Machine-learning estimates, not calculations

Within surrogate r2SCAN+rVV10, Si$_2$N$_2$O(010) on an AlN(10$\bar{1}$0) substrate is found to have a work of interfacial separation of 3.9 J m-2.
Within surrogate r2SCAN+rVV10, Cr$_3$Si(100) on a TbZn(100) substrate is found to have a work of interfacial separation of 3.6 J m-2.
TaS$_2$(0001) on an YB$_6$(111) substrate was studied in surrogate r2SCAN+rVV10, where its work of interfacial separation equals 1.2 J m-2.
Within surrogate r2SCAN+rVV10, I4/mcm SrS2(001) on R-3m CuCrO2(1-102) is found to have a work of interfacial separation of 1.2 J m-2.
Within surrogate r2SCAN+rVV10, AlInAs$_2$(100) [zincblende (110)] on a LaInO$_3$(001) substrate is found to have a work of interfacial separation of 2 J m-2.
Na(111) on a PtCoO$_2$(0001) substrate was studied in surrogate r2SCAN+rVV10, where its work of interfacial separation equals 3.6 J m-2.
Im-3m Mo(110) on R-3m RbDyS2(10-11) was studied in surrogate r2SCAN+rVV10 (remark: this method failed a lab check: work of separation), where its work of interfacial separation equals 1.4 J m-2.
Within surrogate r2SCAN+rVV10, TaIr$_3$(111) on a PrMg(100) substrate is found to have a work of interfacial separation of 3.5 J m-2.
Within surrogate r2SCAN+rVV10, VB(001) on an AgAlSe$_2$(110) substrate (remark: this method failed a lab check: work of separation) is found to have a work of interfacial separation of 1.8 J m-2.
Within surrogate r2SCAN+rVV10, Ccce AuSn4(010) on I4/mmm WSi2(001) is found to have a work of interfacial separation of 1.8 J m-2.
Pt$_2$B(10$\bar{1}$0) on a LaPd$_3$(110) substrate was studied in surrogate r2SCAN+rVV10, where its work of interfacial separation equals 3.2 J m-2.
Within surrogate r2SCAN+rVV10, Pt(111)/rock salt-type CaO(110) (remark: this method failed a lab check: a work of adhesion's change between two substrates) is found to have a work of separation (WoS) of 1.9 J m-2.
Within surrogate r2SCAN+rVV10, Ni$_2$B(211) on a VN(100) substrate is found to have a work of interfacial separation of 2.4 J m-2.
Within surrogate r2SCAN+rVV10, Na(100) on an OsSb$_2$(110) substrate (remark: this method failed a lab check: work of separation) is found to have a work of interfacial separation of 1.2 J m-2.
Within surrogate r2SCAN+rVV10, Pd(111) on Si2N2O(010) (sinoite structure) (remark: this method failed its lab check) is found to have a work of separation (WoS) of 2.1 J m-2.
Sb(0001)/scheelite-type HfGeO$_4$(112) was studied in surrogate r2SCAN+rVV10 (remark: this method failed a lab check: a work of adhesion's change between two substrates), where its work of separation (WoS) equals 0.4 J m-2.
Within surrogate r2SCAN+rVV10, Tl(0001)/calcite-type MgCO$_3$(10$\bar{1}$4) (remark: this method failed a lab check: a work of adhesion's change between two substrates) is found to have a work of separation (WoS) of 0.4 J m-2.
Within surrogate r2SCAN+rVV10, Mg$_2$Si(110) on a TlInSe$_2$(110) substrate is found to have a work of interfacial separation of 1 J m-2.
Within surrogate r2SCAN+rVV10, triclinic HfZrO$_4$(001) [baddeleyite (001)] on a Bi$_2$TeO$_5$(100) substrate is found to have a work of interfacial separation of 1 J m-2.
NbPd$_3$(101) on an AuSn(10$\bar{1}$0) substrate was studied in surrogate r2SCAN+rVV10, where its work of interfacial separation equals 3.1 J m-2.
Within surrogate r2SCAN+rVV10, PtSi(101) on a HfSe$_3$(001) substrate (remark: this method failed a lab check: work of separation) is found to have a work of interfacial separation of 0.9 J m-2.
Cu(111)/S-terminated 211 MAX-type Ti$_2$SC(0001) was studied in surrogate r2SCAN+rVV10 (remark: this method has passed no lab check, and failed one on pairs that react), where its work of separation (WoS) equals 1.8 J m-2.
Mg$_2$GeO$_4$(110) on a Ba$_3$Nb$_2$O$_8$(01$\bar{1}$2) substrate was studied in surrogate r2SCAN+rVV10, where its work of interfacial separation equals 1.9 J m-2.
Within surrogate r2SCAN+rVV10, Rh$_2$S$_3$(100) on a CsBr(110) substrate is found to have a work of interfacial separation of 0.4 J m-2.